Estimated by a model fitted to DFT

We ran surrogate r²SCAN+rVV10 on P-3m1 TiSe2(0001) on P42/mnm IrO2(110) and found that its work of separation is 0.89 J/m2. We ran surrogate r²SCAN+rVV10 on NbPd$_3$(112) deposited on CuAl$_2$(110) and found that its work of separation is 3.75 J/m2. When BaPdS$_2$(110) deposited on cubic CdS(110) is calculated with surrogate r²SCAN+rVV10, the work of separation is 0.59 J/m2. We ran surrogate r²SCAN+rVV10 on Bi$_2$Se$_3$(0001) deposited on SnS(100) and found that its work of separation is 0.3 J/m2. When IrGe(011) deposited on trigonal SiO$_2$(10$\bar{1}$0) is calculated with surrogate r²SCAN+rVV10 (remark: this method failed a lab check: work of separation), the work of separation is 1.81 J/m2. When Cu3Au(111) on Ta2O5(100) (B-type pentoxide structure) is calculated with surrogate r²SCAN+rVV10 (remark: this method failed a lab check: a work of adhesion's change between two substrates), the work of separation is 1.05 J/m2. When Ag2BaSnSe4 (001) deposited on Bi2O2Te (101) is calculated with surrogate r²SCAN+rVV10, the work of separation is 0.39 J/m2. When Pm-3m TiRu(110) on Fddd InOF(101) is calculated with surrogate r²SCAN+rVV10 (remark: this method failed a lab check: work of separation), the work of separation is 2.84 J/m2. When cubic NbN(100) deposited on PbSe(110) is calculated with surrogate r²SCAN+rVV10 (remark: this method failed a lab check: work of separation), the work of separation is 1.06 J/m2. When BAsO$_4$(100) deposited on NiO(100) is calculated with surrogate r²SCAN+rVV10, the work of separation is 0.77 J/m2. When Ir$_2$Si(001) deposited on ScSe(100) is calculated with surrogate r²SCAN+rVV10, the work of separation is 2.75 J/m2. When Pca21 ZrO2(210) on R-3 MgTiO3(01-12) is calculated with surrogate r²SCAN+rVV10, the work of separation is 1.87 J/m2. When Ta$_2$N(11$\bar{2}$$\bar{1}$) deposited on Co$_2$MnSn(110) is calculated with surrogate r²SCAN+rVV10, the work of separation is 3.83 J/m2. We ran surrogate r²SCAN+rVV10 on Tm$_2$O$_2$S(0001) deposited on ZnO$_2$H$_2$(010) and found that its work of separation is 1.2 J/m2. When Zn(0001) deposited on trigonal SiO$_2$(10$\bar{1}$0) is calculated with surrogate r²SCAN+rVV10 (remark: this method failed a lab check: work of separation), the work of separation is 1.61 J/m2. When YZn(111) deposited on InTe(100) is calculated with surrogate r²SCAN+rVV10, the work of separation is 2.17 J/m2. When Cu(100) deposited on CdZnTe$_2$(001) [zincblende (100)] is calculated with surrogate r²SCAN+rVV10 (remark: this method failed a lab check: work of separation), the work of separation is 1.19 J/m2. We ran surrogate r²SCAN+rVV10 on Pt$_6$Si$_5$(001) deposited on Na(110) and found that its work of separation is 1.76 J/m2. When Pm-3n Mo3Ga(110) on Im-3m Mo(100) is calculated with surrogate r²SCAN+rVV10, the work of separation is 5.41 J/m2. We ran surrogate r²SCAN+rVV10 on Yb(111) deposited on Ca$_3$GeO(110) (remark: this method failed a lab check: work of separation) and found that its work of separation is 1.32 J/m2. We ran surrogate r²SCAN+rVV10 on VIr$_3$(100) deposited on Hf$_5$Si$_3$(10$\bar{1}$0) and found that its work of separation is 5.96 J/m2. When Rh(111) deposited on Zn$_2$PN$_3$(100) is calculated with surrogate r²SCAN+rVV10 (remark: this method failed a lab check: work of separation), the work of separation is 2 J/m2. We ran surrogate r²SCAN+rVV10 on P63/mmc Ti3SiC2(0001) on P63/mmc NiAs(10-11) and found that its work of separation is 4.48 J/m2. When P6/mmm LaCu2(10-11) on Pmmn TaNi3(010) is calculated with surrogate r²SCAN+rVV10, the work of separation is 3.47 J/m2. We ran surrogate r²SCAN+rVV10 on P4/nmm HfSiS(001) on Ia-3 In2O3(100) (remark: this method failed a lab check: work of separation) and found that its work of separation is 1.24 J/m2. We ran surrogate r²SCAN+rVV10 on the SrSnO$_3$(001)–Be(0001) interface (remark: this method failed a lab check: a work of adhesion's change between two substrates) and found that its work of separation is 2.29 J/m2. When NiO(100) deposited on Pb$_2$O$_3$(10$\bar{1}$) is calculated with surrogate r²SCAN+rVV10, the work of separation is 1.11 J/m2. When LaFeO$_3$(100) deposited on ZnSiAs$_2$(110) is calculated with surrogate r²SCAN+rVV10, the work of separation is 1.54 J/m2. When YPd$_3$(111) deposited on SrMg(110) is calculated with surrogate r²SCAN+rVV10, the work of separation is 2.15 J/m2. We ran surrogate r²SCAN+rVV10 on the YAlO$_3$(010)–Pt$_3$Sn(111) interface (remark: this method failed a lab check: a work of adhesion's change between two substrates) and found that its work of separation is 2.19 J/m2. When AlInP$_2$(100) [zincblende (110)] deposited on Li$_2$Te(111) is calculated with surrogate r²SCAN+rVV10, the work of separation is 0.5 J/m2. When Te(10$\bar{1}$0) deposited on MgTe$_2$O$_5$(110) is calculated with surrogate r²SCAN+rVV10, the work of separation is 0.27 J/m2.